Machine-learning estimates, not calculations

According to ML-predicted HSE06, Ti on Hf's site next to interstitial Cu in polar orthorhombic HfO2 has a complex binding energy with E_F at the conduction band's bottom of -0.1 eV.